Surrogate-model predictions

ML-HSE06 gives a nearest-neighbor pair of a Na atom at an interstitial site and Zn on the Al site in wurtzite AlN a complex binding energy, Zn_Al(0) + Na_i(+1) → Zn_Al–Na_i(+1) of 0.3 eV.
ML-estimated HSE06 predicts that the first-neighbour pair formed by the Cu interstitial and one Ti atom in place of a host Ga atom in monoclinic Ga2O3 has a binding energy evaluated at the conduction band's bottom of 0.26 eV.
ML-predicted HSE06 predicts that the C_Si-Cr_i pair in β-Si3N4 has an energy released by the reaction C_Si(-2) + Cr_i(-1) → C_Si–Cr_i(-3) of 3.09 eV.
surrogate HSE06 gives Ga on Si's site next to interstitial Be in α-quartz SiO2 a E_B (neutral) of 4.52 eV.
estimated HSE06 gives the K-on-Si substitution and a single Fe interstitial on neighbouring sites in diamond cubic Si (Fd-3m) a Fermi-level-dependent binding energy at mid-gap of 1.2 eV.
ML-HSE06 predicts that Hf on B's site next to La on B's site in h-BN (P63/mmc) has a binding energy for all-neutral constituents of 1.07 eV.
ML-predicted HSE06 predicts that Ni at an interstitial site as a nearest neighbour of one Ni atom in an interstitial position in 4H-SiC (P63mc) has an energy gain upon Ni_i(0) + Ni_i(+1) → Ni_i–Ni_i(+1) of 0.56 eV.
ML-predicted HSE06 predicts that the Cu-on-Hf substitution with the Lu_Hf substitutional defect as its nearest neighbour in HfO2 (Pca21) has a binding energy (positive if they attract) (Cu_Hf(+1) + Lu_Hf(0) → Cu_Hf–Lu_Hf(+1)) of 0.93 eV.
ML-predicted HSE06 predicts that the N_Se-Zr_Zn complex in zinc-blende ZnSe (F-43m) has a binding energy (positive if they attract) (N_Se(-1) + Zr_Zn(+1) → N_Se–Zr_Zn(0)) of 0.79 eV.
surrogate HSE06 gives Se on O's site next to W on La's site in A-La2O3 a binding energy evaluated at mid-gap of 1.02 eV.
estimated HSE06 gives I on N's site next to Y on Ga's site in wurtzite GaN a binding energy of the pair in charge state 0 of 0.17 eV.
ML-predicted HSE06 predicts that the B_Al-Li_Al complex in rhombohedral perovskite LaAlO3 has a binding energy (positive if they attract) (B_Al(+1) + Li_Al(+1) → B_Al–Li_Al(+2)) of 0.61 eV.
ML-HSE06 gives Ti on Zn's site next to Zn on Te's site in zinc-blende ZnTe an association energy for Ti_Zn(-1) + Zn_Te(+1) → Ti_Zn–Zn_Te(0) of 1.09 eV.
ML-HSE06 predicts that a C_Y substitution next to fluorine on the oxygen site in cubic Y2O3 (Ia-3) has an association energy for C_Y(+2) + F_O(+1) → C_Y–F_O(+3) of 0.41 eV.
ML-HSE06 gives F on O's site next to interstitial K in HfZrO4 (Pc) (an ordered alloy) a binding energy in the neutral charge state of 0.66 eV.
ML-estimated HSE06 gives substitutional Cl on the O sublattice next to a N atom occupying an O site in rutile SnO2 (P42/mnm) a reaction energy gain for Cl_O(+1) + N_O(+5) → Cl_O–N_O(+6) of -1.13 eV.
ML-estimated HSE06 gives the 1NN complex of an interstitial Mn atom with Be substituting for Sc in cubic Sc2O3 (Ia-3) an association energy for Be_Sc(0) + Mn_i(+4) → Be_Sc–Mn_i(+4) of 1.62 eV.
surrogate HSE06 gives Nb occupying one In site and the Ag_In substitutional defect side by side in CuAu-type InGaAs2 (an ordered alloy) an energy released by the reaction Ag_In(-2) + Nb_In(+2) → Ag_In–Nb_In(0) of 1.06 eV.
ML-estimated HSE06 gives Te on O's site next to a vacancy of Al in alpha-Al2O3 an energy released by the reaction Te_O(+2) + v_Al(+2) → Te_O–v_Al(+4) of 6.95 eV.
ML-predicted HSE06 gives Hf on the Ge sublattice next to the Ni interstitial in rutile GeO2 a binding energy for all-neutral constituents of 0.25 eV.
estimated HSE06 predicts that a complex of a zinc atom occupying a carbon site and interstitial beryllium in diamond has a charge-conserving binding energy for Zn_C(-1) + Be_i(+1) → Zn_C–Be_i(0) of 3.11 eV.
surrogate HSE06 gives the Mo-on-Ce substitution in the first coordination shell of Nb substituting for Ce in ceria (CeO2) (Fm-3m) a fixed-charge binding energy for Mo_Ce(+2) + Nb_Ce(+1) → Mo_Ce–Nb_Ce(+3) of 0.28 eV.
surrogate HSE06 predicts that the first-neighbour pair formed by Co at an interstitial site and one Nb atom in place of a host Zr atom in monoclinic ZrO2 has a binding energy (positive if they attract) (Nb_Zr(+1) + Co_i(+1) → Nb_Zr–Co_i(+2)) of -0.03 eV.
ML-HSE06 predicts that the Ti_Mo-Zn_Mo pair in 2H-MoS2 (P63/mmc) has a binding energy (positive if they attract) (Ti_Mo(-1) + Zn_Mo(-2) → Ti_Mo–Zn_Mo(-3)) of -0.42 eV.
estimated HSE06 gives the first-neighbour pair formed by In occupying one Sr site and an interstitial Na atom in tetragonal SrTiO3 a binding energy (positive if they attract) (In_Sr(+1) + Na_i(+1) → In_Sr–Na_i(+2)) of 0.1 eV.
ML-estimated HSE06 gives O on Se's site next to interstitial O in bulk 2H-WSe2 a binding energy at E_F = the conduction band's bottom of 0.48 eV.
estimated HSE06 gives C on In's site next to Nb on In's site in bixbyite In2O3 (Ia-3) a binding energy of the complex formed via C_In(+1) + Nb_In(+2) → C_In–Nb_In(+3) of 0.26 eV.
ML-estimated HSE06 gives the 1NN complex of interstitial Fe with one Al atom in place of a host Cd atom in zinc-blende CdTe a pair binding energy for a Fermi level at the conduction band's bottom of 0.11 eV.
estimated HSE06 gives a Ga_As substitution paired with W replacing a Ga atom in zinc-blende GaAs a binding energy of the complex formed via Ga_As(-1) + W_Ga(+2) → Ga_As–W_Ga(+1) of 2.17 eV.
ML-estimated HSE06 gives a nearest-neighbor pair of a B atom occupying a Ge site and Al substituting for Ge in zinc-blende SiGe (an ordered alloy) a neutral complex dissociation energy of -0.27 eV.
estimated HSE06 gives substitutional Be on the Zn sublattice next to S in place of one O atom in wurtzite ZnO (P63mc) a binding energy at E_F = the valence band's top of 0.86 eV.
ML-estimated HSE06 predicts that the 1NN complex of the V_Hf defect with a vacancy on the O sublattice in hafnon, HfSiO4 has a binding energy of the complex formed via v_Hf(-4) + v_O(0) → v_Hf–v_O(-4) of 0.52 eV.